A machine-learned model estimated all of the following values to approximate the stated functional; they are not calculations or measurements. Some random noise has been added.

Next is a tellurium–zinc defect pair (Te_{Si}–Zn_{Si}) in diamond cubic Si, where estimated DFT-HSE06 puts the binding energy Eb for neutral defects (positive = bound) at 2.6 eV.
For the minimum segregation energy (interface minus semiconductor interior, at the most favourable site) for Mn at an interstitial site at the plane of contact between Zr$_{2}$Si and SiGe (110) (remark: an idealized interface), the estimated DFT-r2SCAN value is -1.9 eV.
For vanadium in an interstitial position paired with substitutional Cl on the O site in ZrSiO4 (I4_1/amd, no. 141), the estimated DFT-HSE06 pair binding energy (> 0 is attractive) for neutral defects is about -0.52 eV.
With the estimated DFT-r2SCAN functional, the relaxed work of separation (impurity left on the energetically preferred surface) for the NiAl (110)/MoB (110) stack with 7.2 atoms of O per square nanometre between the layers (remark: not checked against measurements) works out to about 1.6 J m-2.
The work of adhesion (energy per area to part the interface into relaxed surfaces, leaving the impurity where the energy is lower) for Ga (010) on VN (110) with 1.4e15 P atoms per square centimetre where the two meet (remark: not checked against measurements), according to estimated DFT-r2SCAN, is 0.6 J m-2.
The predicted pairing energy for neutral defects (> 0 is attractive) for a Zr–W defect pair (Zr_i–W_Ge) in α-Ge, using estimated DFT-HSE06, is 2.10 eV.
For a defect pair of a vacancy on the arsenic sublattice and a substitutional tellurium impurity at the arsenic site in zincblende BAs, estimated DFT-HSE06 gives the E_bind for neutral defects (> 0 is attractive) as 1.0 eV.
Q: What is the estimated r2SCAN+rVV10 relaxed work of separation for Ta (110) on TiN (110) with N at a dose of 6.8e14 cm^-2 between them (remark: this method has passed no lab check, and failed one on pairs that react)? A: 2.78 J m-2.
Within the estimated DFT-HSE06 approximation, the binding energy (positive if they attract) (between neutral defects) for a defect pair of As substituting for O and As substituting for O in baddeleyite (ZrO2) takes the value 1.1 eV.
Result for a film of NiAl (110) on WB (110) with 8.9 atoms/nm² of B at the interface (remark: not checked against measurements), estimated DFT-r2SCAN level, relaxed work of separation (cost per unit area of detaching the film, with the impurity on the more favourable face): about 2.92 J m-2.
